Machine-learning estimates, not calculations

Crystal; Functional; Remark; Result
P2_1/c NdS2(010)/I4mm BaSrTi2O6(110) [perovskite (100)] junction; ML-predicted r²SCAN+rVV10; -; work of separation (WoS) 1.14 J m-2
Fm-3m Co2MnSi(110)/P2_1/m Bi2In4S9(100) junction; ML-predicted r²SCAN+rVV10; this method failed a lab check: work of separation; work of separation (WoS) 1.19 J m-2
Pbam Ru5Si3(100)/Fm-3m Ag(110) junction; ML-predicted r²SCAN+rVV10; -; work of separation (WoS) 2.62 J m-2
interface between Cu(001) and Mn5Si3-structured Ti5Si3(10−10); ML-predicted r²SCAN+rVV10; this method has passed no lab check, and failed one on pairs that react; interfacial cleavage energy 3.77 J m-2
Fm-3m LaSb(100) on Fm-3m LiF(100); ML-predicted r²SCAN+rVV10; this method failed a lab check: work of separation; work of separation (WoS) 0.33 J m-2
P6/mmm ThIr5(0001)/Fm-3m PtIn2(111) junction; ML-predicted r²SCAN+rVV10; -; work of separation (WoS) 3.09 J m-2
Cmcm ZrSi(010)/P4/mmm MnGa(001) junction; ML-predicted r²SCAN+rVV10; -; work of separation (WoS) 3.2 J m-2
Pmmn CuTe(001)/Fmmm Rb2P3(111) junction; ML-predicted r²SCAN+rVV10; this method failed a lab check: work of separation; work of separation (WoS) 0.5 J m-2